Estimates, from a fitted model

# ML-estimated energy of formation [eV/atom]; ML-estimated characteristic Debye temperature [K]; ML-estimated volume per atom [Å³]
FeAg$_{2}$SnSe$_{4}$ (iron silver tin selenide) is -0.31 179 25.8
Rb$_{2}$TiO$_{3}$ (rubidium titanium oxide) is -2.65 282 18.71
ScIO is -2.81 247 22.6
Zn$_{2}$SbHO$_{5}$ is -1.64 409 10.85
Na2CeN2 (P-3m1) is -0.88 413 15.67
CuH$_{6}$SeO$_{7}$ (#9) is -0.95 356 9.43
Yb8S is -0.51 138 35.4
FeNZr$_{2}$ is -0.98 420 15.04
Nb-Al compound NbAl$_{2}$ is -0.40 526 16.07
Co$_{4}$S (cobalt sulfide) is -0.13 369 11.81
Co-Ni-Al compound Co$_{2}$NiAl is -0.31 460 11.56
Sn2P2O is -0.61 248 22.0
Ni3C2 is 0.13 461 9.08
CaBr (calcium bromide) is -1.89 220 29.4
HgCl$_{4}$ (mercury chloride) is -0.42 119 28.3
Be-Sn compound Be$_{12}$Sn is 0.02 860 9.35